Estimated by a model fitted to DFT

formula & symmetry & case & method & remark & result \\
\hline
low quartz (silica) & - & V_Si–Fe_Si center & surrogate HSE06 & shallow levels aren't counted & transition level above valence band (+2/+1) 0.29 eV \\
monoclinic hafnium oxide & P2₁/c & Nᵢ–N_O center & ML-predicted HSE06 & shallow levels aren't counted & transition level above valence band (+6/+4) 0.53 eV \\
tetragonal hafnium silicate & I4₁/amd & Se_O–Fe_Si center & surrogate HSE06 & shallow levels aren't counted & transition level above valence band (+2/+1) 1.52 eV \\
4H-silicon carbide & - & Hᵢ–Y_C center & ML-estimated HSE06 & shallow levels aren't counted & transition level above valence band (0/-1) 2.58 eV \\
monoclinic HZO & Pc & Sc_Hf–Ag_Hf center, alloy with ordered site occupancy & ML-predicted HSE06 & shallow levels aren't counted & transition level above valence band (-1/-2) 1.19 eV \\
tetragonal rutile tin dioxide & - & Nᵢ–Ca_Sn center & ML-estimated HSE06 & shallow levels aren't counted & transition level above valence band (+1/0) 1.4 eV \\
β-gallium oxide & - & Ge_Ga–As_O center & ML-HSE06 & shallow levels aren't counted & transition level above valence band (+4/+2) 1.25 eV \\
cubic magnesium oxide & Fm3̄m & S_O–Ag_Mg center & ML-HSE06 & shallow levels aren't counted & transition level above valence band (0/-1) 2.47 eV \\
zinc-blende indium phosphide & F4̄3m & Mnᵢ–V_P center & ML-predicted HSE06 & shallow levels aren't counted & transition level above valence band (+2/+1) 0.52 eV \\
c-indium oxide & - & Kᵢ–Li_In center & ML-estimated HSE06 & shallow levels aren't counted & transition level above valence band (+1/0) 0.72 eV \\
bromellite (beryllium oxide) & - & Fᵢ–Si_Be center & estimated HSE06 & shallow levels aren't counted & transition level above valence band (+2/+1) 0.44 eV \\
α-tin monoxide & P4/nmm & La_Sn–C_Sn center & surrogate HSE06 & shallow levels aren't counted & transition level above valence band (+1/-1) 0.45 eV \\
wurtzite aluminum nitride & - & Fe_Al–Be_Al center & estimated HSE06 & shallow levels aren't counted & transition level above valence band (-1/-2) 3.94 eV \\
zinc-blende gallium arsenide & F4̄3m & Gaᵢ–Te_As center & estimated HSE06 & shallow levels aren't counted & transition level above valence band (+2/0) 1.25 eV \\
alpha-gallium nitride & - & V_N–Y_Ga center & ML-estimated HSE06 & shallow levels aren't counted & transition level above valence band (0/-1) 3.1 eV \\
diamond cubic silicon & Fd3̄m & interstitial chromium paired with vanadium on a lattice site & surrogate HSE06 & shallow levels aren't counted & transition level above valence band (+1/0) 0.61 eV \\
B4 zinc oxide & - & Crᵢ–V_O center & ML-estimated HSE06 & shallow levels aren't counted & transition level above valence band (+3/+2) 0.73 eV \\
alpha-alumina & - & Li_Al–Ag_Al center & surrogate HSE06 & shallow levels aren't counted & transition level above valence band (-3/-4) 3.45 eV \\
monoclinic IGZO & P2/m & Fᵢ–Nb_Ga center, alloy with ordered site occupancy & surrogate HSE06 & shallow levels aren't counted & transition level above valence band (+2/+1) 0.24 eV \\
C-type scandium oxide & - & V_O–Al_Sc center & ML-HSE06 & shallow levels aren't counted & transition level above valence band (+1/0) 4.39 eV \\
2H-molybdenum disulfide & P6₃/mmc & Beᵢ–Re_Mo center & ML-estimated HSE06 & shallow levels aren't counted & transition level above valence band (+1/0) 1.26 eV \\
zinc-blende cadmium telluride & F4̄3m & Si_Cd–F_Te center & estimated HSE06 & shallow levels aren't counted & transition level above valence band (+3/+1) 0.71 eV \\
zinc-blende GaSb & F-43m & Br on Sb's site next to interstitial K & ML-HSE06 & shallow levels aren't counted & transition level above valence band (+1/-1) 0.71 eV \\
rhombohedral lanthanum aluminate & - & S_O–Re_La center & ML-predicted HSE06 & shallow levels aren't counted & transition level above valence band (+1/0) 3.6 eV \\